Rough figures, taken from calculations and perturbed at random

{"compound": "monoclinic ZrO2", "system": "C occupying one O site and a single Ti atom replacing Zr side by side", "method": "approximate HSE06", "association energy for C_O(-2) + Ti_Zr(0) → C_O–Ti_Zr(-2) [eV]": 0.76}
{"compound": "wurtzite GaN", "space_group": "P63mc", "system": "phosphorus atom occupying a nitrogen site beside cadmium at a gallium site", "method": "approximate HSE06", "remark": "Cd_Ga–P_N can rearrange into a lower defect", "binding energy for E_F pinned at the conduction band's bottom [eV]": -0.3}
{"compound": "HfSiO4", "space_group": "I41/amd", "system": "La_Hf substitution paired with titanium in place of one hafnium atom", "method": "approximate HSE06", "binding energy (attraction positive) for La_Hf(+1) + Ti_Hf(0) → La_Hf–Ti_Hf(+1) [eV]": 0.68}
{"compound": "h-BN", "system": "oxygen on the nitrogen site beside oxygen on the nitrogen site", "method": "approximate HSE06", "binding energy (positive if they attract) (Fermi level at the valence band's top) [eV]": -1.52}
{"compound": "zinc-blende GaAs", "system": "Cu at a site normally held by Ga adjacent to Sn occupying one Ga site", "method": "approximate HSE06", "Fermi-level-dependent binding energy at mid-gap [eV]": 0.81}
{"compound": "sinoite (Si2N2O)", "system": "complex of boron replacing a silicon atom and boron on the silicon site", "method": "approximate HSE06", "remark": "the host may rearrange around B_Si–B_Si(+1)", "binding energy (positive if they attract) (B_Si(0) + B_Si(+1) → B_Si–B_Si(+1)) [eV]": 2.13}
{"compound": "corundum (Al2O3)", "system": "first-neighbour pair formed by a single C atom replacing O and one Cu atom in an interstitial position", "method": "approximate HSE06", "remark": "a level of C_O–Cu_i may be missing", "complex binding energy for total charge +1 [eV]": 1.98}
{"compound": "4H-SiC", "system": "extra F atom between lattice sites paired with the F interstitial at nearest-neighbour distance", "method": "approximate HSE06", "remark": "the host may rearrange around F_i–F_i(+2)", "binding energy with the Fermi level at the valence band's top [eV]": 1.29}
{"compound": "HfO2", "space_group": "Pca21", "system": "1NN complex of a single Mg atom replacing Hf with an interstitial H atom", "method": "approximate HSE06", "remark": "the host may rearrange around Mg_Hf–H_i(+2); a lower state of Mg_Hf–H_i(+2) may be missing; the host may rearrange around Mg_Hf(+1)", "binding energy (positive if they attract) (Mg_Hf(+1) + H_i(+1) → Mg_Hf–H_i(+2)) [eV]": 0.37}
{"compound": "silicon", "system": "In on Si's site next to S on Si's site", "method": "approximate HSE06", "complex binding energy for total charge +1 [eV]": 1.76}
{"compound": "HfZrO4", "space_group": "Pc", "system": "La_Zr-Sr_Hf complex, an ordered alloy", "method": "approximate HSE06", "remark": "the host may rearrange around La_Zr–Sr_Hf(+1); the host may rearrange around Sr_Hf(+1)", "binding energy for La_Zr(0) + Sr_Hf(+1) → La_Zr–Sr_Hf(+1) [eV]": 0.36}
{"compound": "β-Si3N4", "system": "nearest-neighbor pair of a vacancy on the N site and P at a Si site", "method": "approximate HSE06", "remark": "P_Si–v_N can rearrange into a lower defect", "defect-pair binding energy for P_Si(+1) + v_N(+1) → P_Si–v_N(+2) [eV]": -0.02}
{"compound": "bulk 2H-MoS2", "system": "N on S's site next to Ti on Mo's site", "method": "approximate HSE06", "pair binding energy for a Fermi level at the valence band's top [eV]": -0.16}
{"compound": "periclase (MgO)", "system": "complex of B in place of one Mg atom and Ti on the Mg site", "method": "approximate HSE06", "remark": "B_Mg–Ti_Mg can rearrange into a lower defect", "binding energy of the -1 complex [eV]": 0.35}
{"compound": "α-quartz SiO2", "system": "interstitial K atom and Zr on the Si sublattice on neighbouring sites", "method": "approximate HSE06", "binding energy of the complex formed via Zr_Si(0) + K_i(+1) → Zr_Si–K_i(+1) [eV]": -0.08}
{"compound": "cubic Sc2O3", "system": "V_O vacancy next to a H_i interstitial", "method": "approximate HSE06", "remark": "the atom fills the vacancy", "binding energy (positive if they attract) (v_O(+1) + H_i(-1) → v_O–H_i(0)) [eV]": 1.14}
{"compound": "bixbyite In2O3", "system": "complex of substitutional Mo on the In site and a single C atom replacing O at nearest-neighbour separation", "method": "approximate HSE06", "remark": "a level of C_O–Mo_In may be missing", "binding energy (positive if they attract) (C_O(+2) + Mo_In(+1) → C_O–Mo_In(+3)) [eV]": 0.76}
{"compound": "InGaZnO4", "space_group": "P2/m", "system": "Ga monovacancy and the Mg_Zn substitutional defect side by side, an ordered alloy", "method": "approximate HSE06", "remark": "the host may rearrange around Mg_Zn–v_Ga(0); the host may rearrange around v_Ga(0); v_Ga can rearrange into a lower defect", "fixed-charge binding energy (q = 0) [eV]": 0.01}
{"compound": "zinc-blende CdTe", "system": "Ga on the Cd sublattice paired with the Ga_Cd substitutional defect at nearest-neighbour distance", "method": "approximate HSE06", "binding energy (positive if they attract) (Ga_Cd(+1) + Ga_Cd(+1) → Ga_Cd–Ga_Cd(+2)) [eV]": 0.06}
{"compound": "CuAu-type InGaAs2", "system": "complex of silicon at an indium site and a missing gallium atom, an ordered alloy", "method": "approximate HSE06", "remark": "Si_In–v_Ga(0) may not be converged; Si_In–v_Ga can rearrange into a lower defect; v_Ga can rearrange into a lower defect", "binding energy of the neutral pair [eV]": 1.24}
{"compound": "diamond-cubic Ge", "system": "Ge vacancy beside substitutional As on the Ge sublattice", "method": "approximate HSE06", "binding energy (positive if they attract) (As_Ge(+1) + v_Ge(-4) → As_Ge–v_Ge(-3)) [eV]": 1.61}
{"compound": "C", "space_group": "Fd-3m", "system": "single S atom replacing C paired with S on the C sublattice at nearest-neighbour distance", "method": "approximate HSE06", "binding energy (positive if they attract) (S_C(-1) + S_C(0) → S_C–S_C(-1)) [eV]": 3.12}